Rough figures, taken from calculations and perturbed at random

[approximate r²SCAN] zinc-blende ZnTe, interstitial Mn diffusion, q=+2, unpaired electrons: 5: 3D migration energy barrier Em = 1.17 eV
[approximate HSE06] HfO2 (space group Pca21), F on O's site next to La on Hf's site: Eb (energy cost of separating the pair) for neutral defects = 5.7 eV
[approximate HSE06] HfZrO4 (space group Pc), La on Hf's site next to interstitial H, an ordered alloy (remark: the host may rearrange around La_Hf–H_i(+2)): (2+/1+) charge transition level above the VBM = 0.59 eV
[approximate HSE06] corundum (aluminium oxide), vacancy-Ge pair (VAl–GeAl) (remark: Ge_Al–v_Al can rearrange into a lower defect): (1-/2-) charge transition level above the VBM = 1.79 eV
[approximate HSE06] β-Ga2O3 (space group C2/m), Ca on Ga's site next to Cl on O's site: Eb (energy cost of separating the pair) for (Ca_Ga–Cl_O)⁰ from Ca_Ga¹⁻ + Cl_O¹⁺ = 0.29 eV
[approximate r²SCAN] SiGe (space group F-43m), Ca migration by the interstitial mechanism, ordered zinc-blende, charge +2: 3D migration energy barrier Em = 1.28 eV
[approximate HSE06] ZrSiO₄ (zirconium orthosilicate) (space group #141), vacancy-F pair (VSi–FO) (remark: F_O–v_Si(+1) can rearrange into a lower defect; the host may rearrange around F_O–v_Si(+1); F_O–v_Si can rearrange into a lower defect; v_Si(0) can rearrange into a lower defect; the host may rearrange around v_Si(0); v_Si can rearrange into a lower defect): Eb (energy cost of separating the pair) for (F_O–V_Si)¹⁺ from F_O¹⁺ + V_Si⁰ = 1.74 eV
[approximate HSE06] alpha-quartz SiO2 (space group P3221), Al on Si's site next to F on O's site: Eb (energy cost of separating the pair) for (Al_Si–F_O)⁰ from Al_Si¹⁻ + F_O¹⁺ = 2.12 eV
[approximate HSE06] wurtzite ZnO (space group P63mc), Ag on Zn's site next to N on O's site (remark: at or just beyond a band edge in HSE06): (1-/2-) charge transition level below the CBM = -0.32 eV
[approximate HSE06] tungstenite (tungsten disulphide) (space group #194), N-N pair (NS–NS): Eb (energy cost of separating the pair) for (N_S–N_S)⁰ from N_S⁰ + N_S⁰ = -0.2 eV
[approximate HSE06] zinc-blende gallium(III) arsenide, Ga-Ga pair (GaAs–GaAs): (1-/2-) charge transition level above the VBM = 0.19 eV
[approximate HSE06] Y3Al5O12 (space group Ia-3d), Ge migration by the interstitial mechanism, garnet, charge +2: migration energy along [1 1 -1] = 0.43 eV
[approximate HSE06] monoclinic zirconium oxide, Ta-C pair (TaZr–CO): Eb (energy cost of separating the pair) for (C_O–Ta_Zr)¹⁻ from C_O²⁻ + Ta_Zr¹⁺ = 0.98 eV
[approximate HSE06] wurtzite aluminium nitride, vacancy-Y pair (VN–YAl): Eb (energy cost of separating the pair) for (Y_Al–V_N)²⁺ from Y_Al⁰ + V_N²⁺ = 0.99 eV
[approximate r²SCAN] BN (space group F-43m), W migration by the interstitial mechanism, zinc-blende, charge +2: 3D migration energy barrier Em = 2.1 eV
[approximate HSE06] InGaZnO₄ (indium gallium zinc oxide) (space group #10), vacancy-N pair (VO–NO), long-range-ordered alloy (remark: N_O–v_O(+6) may not be converged; N_O(+4) may not be converged): Eb (energy cost of separating the pair) for (N_O–V_O)⁶⁺ from N_O⁴⁺ + V_O²⁺ = -1.55 eV